Predictions of a model fitted to DFT:

ML-r2SCAN run on Ta10Ge7 (#162), (2-1-12) surface finished: work function = 4.31 eV
ML-r2SCAN run on ScTaN2 (P4/mmm), (001) surface finished: work function = 2.17 eV